# Estimates from a network trained on simulations for possibly hypothetical materials (not first-principles results)

- ScZr2Cu2 (space group I4/mmm): ML-DFT-r2SCAN plasma frequency 3.66 eV